| Formula | Symmetry | Case | Method | Remark | Result |
|---|---|---|---|---|---|
| Ba2La4Ca3 | #69 | - | ML-DFT-r2SCAN | - | imaginary part of the interband dielectric function at 0.5 eV 69 |
| Y5LaAg2 | #71 | - | ML-DFT-r2SCAN | - | universal anisotropy factor AU 0.45 |
| BaMgSi3Ge | #62 | H at an interstitial site (H_i), in the growth that favours it most | ML-r2SCAN with HSE06 band edges | further charges may be stable | formation energy at the VBM for charge state -1 1.88 eV |
| Y3Mg3RhCoGa | #174 | - | ML-DFT-r2SCAN | - | elastic modulus c13 57 GPa |
| CrPd14Pt | #123 | - | ML-DFT-r2SCAN | - | g(EF) 1.49 per eV per atom |
| MgZr6BiSb2 | R3m | neutral Zr vacancy, Zr-rich | ML-DFT-r2SCAN | - | formation energy without structural relaxation 1.36 eV |
| La2GaIrO6 | P21/c | - | ML-DFT-r2SCAN | - | maximum phonon gap 27 cm^-1 |
| LaZrFe2Rh2 | #139 | - | ML-DFT-r2SCAN | - | maximum ρλ over the transport axes 22.4 ×10⁻¹⁶ Ω m² |
| Cs2NaFeF6 | #166 | (11-20) surface | ML-r2SCAN+U | - | predicted surface band gap 3.44 eV |
| copper aluminum diselenide | #122 | antisite Al on the Se sublattice (AlSe) | ML-DFT-HSE06 | further charges may be stable | Ec − ε(0/1-) 0.56 eV |
| YScC2N4 | #74 | - | ML-DFT-r2SCAN | - | elastic modulus c13 79 GPa |
| La2AuSn | #38 | - | ML-DFT-r2SCAN | - | R at λ = 650 nm 50.2 % |